None of the values below was calculated or measured; each is a machine-learned estimate of what the named method would yield. Some random noise has been added.

Note that the ML-estimated r2SCAN segregation energy (final minus initial energy as the dopant leaves the semiconductor interior for the best interface site) for Pt at an interstitial site at the interface of Si(111) with an overlayer of ScZn12 (remark: an idealized interface) is -2.11 eV.
ML-estimated HSE06 predicts the defect-defect binding energy for one Pd atom in an interstitial position paired with an interstitial Na atom at nearest-neighbour distance in quartz-type GeO2 (remark: all defects neutral) to be about 1.3 eV.
With the ML-estimated r2SCAN+rVV10 functional, the relaxed film-substrate work of separation for LaOCl(001) (matlockite structure) coated with Mo(110), with C impurities at 9.5e14 cm⁻² at the boundary (remark: this method failed a lab check: a work of adhesion's change between two substrates) works out to about 0.50 J/m2.
For a defect pair in In2O3 (Ia-3) with one Hf atom in an interstitial position next to P substituting for O, ML-estimated HSE06 gives the neutral-pair binding energy as about 1.6 eV.
The defect-defect binding energy for substitutional S on the N site and the Zn_B substitutional defect side by side in BN (P63/mmc) (remark: all defects neutral), according to ML-estimated HSE06, is 6.0 eV.
Within the ML-estimated r2SCAN approximation, the segregation energy (dopant energy at the best interface site minus that inside the semiconductor) for the AuZn/Si(110) interface with the F_i defect (remark: an idealized interface) takes the value -1.8 eV.
For the interface between Hf(0001) and Fe2P-type Pd2Si(11-21) containing 0.92 ML of B (remark: not checked against measurements), the ML-estimated r2SCAN relaxed work of adhesion is 2.6 J/m².
Checked the ML-estimated HSE06 binding energy (energy released when two neutral defects form a neutral pair) for a complex of an interstitial Zr atom and a single Ag atom replacing Ge at nearest-neighbour separation in Ge (Fd-3m) and got about 2.33 eV.
The ML-estimated HSE06 value of the association energy (energy released on pairing, with all species neutral) for the first-neighbour pair formed by Cd substituting for Si and one Na atom in place of a host Ge atom in SiGe, ordered as zinc blende (the real alloy is random) is 1.9 eV.
If you need the neutral-state binding energy for a pair of adjacent defects in SiGe, ordered as zinc blende (the real alloy is random) comprising the Co interstitial and substitutional La on the Ge site, ML-estimated HSE06 gives 2.35 eV.
